Q: What does ML-r²SCAN+rVV10 give for indium-magnesium-arsenic-selenium glass (18 at.% In, 9 at.% Mg, 51 at.% As and 22 at.% Se) (remark: a learned potential made the glass)?
A: The volumetric mass density is 5.09 g/cm³.

Task: estimate the ML-r²SCAN+rVV10 result for Hf-Al-Si-O glass (cation ratio Hf:Al:Si = 50:26:24) (remark: a learned potential made the glass).
Answer: volumetric mass density 6.29 g/cm³

Task: estimate the ML-r²SCAN+rVV10 result for Al26Te12.8O54.5N6.7 glass (remark: a learned potential made the glass).
Answer: volumetric mass density 4.24 g/cm³

Q: What does ML-r²SCAN+rVV10 give for Nb-K-O glass (cation ratio Nb:K = 57:43) (remark: a learned potential made the glass)?
A: The volumetric mass density is 3.73 g/cm³.

Q: What does ML-r²SCAN+rVV10 give for amorphous Hf71Si29 oxynitride with 50% N (remark: a learned potential made the glass)?
A: The volumetric mass density is 8.18 g/cm³.

Task: estimate the ML-r²SCAN+rVV10 result for In-Ga-Ge-O glass (cation ratio In:Ga:Ge = 72:16:12) (remark: a learned potential made the glass).
Answer: volumetric mass density 6.38 g/cm³

Q: What does ML-r²SCAN+rVV10 give for Al-doped WO3 glass (5 cation % Al) (remark: a learned potential made the glass)?
A: The volumetric mass density is 5.27 g/cm³.

Task: estimate the ML-r²SCAN+rVV10 result for amorphous Si97Ca3 oxynitride with 28% N (remark: a learned potential made the glass).
Answer: volumetric mass density 2.51 g/cm³

Q: What does ML-r²SCAN+rVV10 give for a-Al–Hf–Ba–O–N (35.7 at.% Al, 4.7 at.% Hf, 2.1 at.% Ba, 42.6 at.% O and 15 at.% N) (remark: a learned potential made the glass)?
A: The volumetric mass density is 4.21 g/cm³.

Task: estimate the ML-r²SCAN+rVV10 result for Al20.6Hf18.2O49N12.2 glass (remark: a learned potential made the glass).
Answer: volumetric mass density 6.76 g/cm³

Task: estimate the ML-r²SCAN+rVV10 result for Hf/Ge-doped La2O3 glass (14 cation % Hf and 8 cation % Ge) (remark: a learned potential made the glass).
Answer: volumetric mass density 6.56 g/cm³

Q: What does ML-r²SCAN+rVV10 give for In-Ga-Si-Zn-O glass (cation ratio In:Ga:Si:Zn = 37:34:18:11) (remark: a learned potential made the glass)?
A: The volumetric mass density is 5.35 g/cm³.